Estimated by a model fitted to DFT

ML-estimated r2SCAN+rVV10 predicts that Au (111) on Co2FeAl (111) has a work of separation of 3.19 J/m².
ML-estimated r2SCAN+rVV10 predicts that P21/c LaTaO4(001) on P4/nmm BiOF(001) has a work of separation of 0.8 J/m².
ML-estimated r2SCAN+rVV10 predicts that the interface between La (001) and Al-terminated Nb2AlC (0001) (remark: this method has passed no lab check, and failed one on pairs that react) has a work of separation of 2.29 J/m².
ML-estimated r2SCAN+rVV10 gives Zr (0001) on K2MgH4 (001) (remark: this method failed a lab check: work of separation) a work of separation of 0.65 J/m².
ML-estimated r2SCAN+rVV10 predicts that LaAsTe (001) on Li2S (110) has a work of separation of 0.58 J/m².
ML-estimated r2SCAN+rVV10 gives ScNi2 (110) on VP (10-10) a work of separation of 3.53 J/m².
ML-estimated r2SCAN+rVV10 gives Sc5Ge3 (0001) on Zr5Al3C (0001) a work of separation of 3.78 J/m².
ML-estimated r2SCAN+rVV10 predicts that ZrSi (001) on Ag2SeO4 (001) (remark: this method failed a lab check: work of separation) has a work of separation of 3.65 J/m².
ML-estimated r2SCAN+rVV10 gives the interface between Zr (0001) and CaWO4 (112) (remark: this method failed a lab check: a work of adhesion's change between two substrates) a work of separation of 2.06 J/m².
ML-estimated r2SCAN+rVV10 predicts that CoSn2 (100) on LaRh2 (111) has a work of separation of 2.45 J/m².
ML-estimated r2SCAN+rVV10 gives Im-3 CoSb3(110) on P-4m2 InGaSb2(100) [zincblende (110)] a work of separation of 1.27 J/m².
ML-estimated r2SCAN+rVV10 predicts that HfC (100) on Li2PdO2 (011) (remark: this method failed a lab check: work of separation) has a work of separation of 0.74 J/m².